# Predictions of a model fitted to DFT

With ML-r2SCAN+rVV10, we obtain for Na$_3$ScBi$_2$S$_6$ (C2/m) a hole effective mass of 0.69 m0.
Calculations on K$_6$IBr$_3$Cl$_2$ (C2/m) with ML-r2SCAN+rVV10 yield a hole effective mass of 3.18 m0.
Calculations on Ag$_3$(AsF$_6$)I$_2$ (C2/m) with ML-r2SCAN+rVV10 yield a hole effective mass of 0.87 m0.
Calculations on Ca3NpAg2IBr11 (P-1) with ML-r2SCAN+rVV10 yield a hole effective mass of 4.0 m0.
Calculations on (H3O)C2O2Ba2Se·5H2O (P-1) with ML-r2SCAN+rVV10 yield a hole effective mass of 11.0 m0.
Calculations on Ba$_3$Mn$_2$Ta$_6$O$_{20}$ (P1) with ML-r2SCAN+U yield a hole effective mass of 10.4 m0.
With ML-r²SCAN, we obtain for RbNa$_3$O$_2$ (P$\bar{4}$m2) a hole effective mass of 5.3 m0.
With ML-r2SCAN+U, we obtain for Li$_2$CaMnF$_6$ (R3) a hole effective mass of 29.0 m0.
With ML-r2SCAN+U, we obtain for Ir2Te2O7 (I41/a) a hole effective mass of 2.81 m0.
Calculations on TbYSc$_2$SiMoO$_{10}$ (P$\bar{4}$2$_1$m) with ML-r²SCAN yield a hole effective mass of 8.2 m0.
With ML-r2SCAN+rVV10, we obtain for TlCuPaTe$_3$ (P$\bar{1}$) a hole effective mass of 10.9 m0.
Calculations on RbScTeSe (R3m) with ML-r2SCAN+rVV10 yield a hole effective mass of 0.49 m0.
With ML-r²SCAN, we obtain for Ba3SrPa2O9 (C2) a hole effective mass of 2.48 m0.
Calculations on MoO$_2$F$_2$ (Cmcm) with ML-r²SCAN yield a hole effective mass of 2.18 m0.
Calculations on AlAc$_2$AsO$_6$ (Cm) with ML-r2SCAN+U yield a hole effective mass of 1.96 m0.
Calculations on La$_2$BiCuS$_5$ (Pnma) with ML-HSE06 with spin-orbit coupling where it matters, averaged at 300 K, over all directions yield a direction-averaged hole mass from HSE06 of 1.60 m0.